At room temperature the ML-estimated Young's modulus of Al0.724Ge0.356Ni2.72Os0.2 is approximately 206 GPa.

"CuBAs","ML-estimated hardness H","8.4 gigapascals"

Moreover, Cd₇V₄H₂Se₂O₂₂ has an ML-estimated volume per atom of 12.97 Å³.

Exercise 4. Use the fact that the ML-estimated Debye temperature of GeBaSe₂ is 193 K.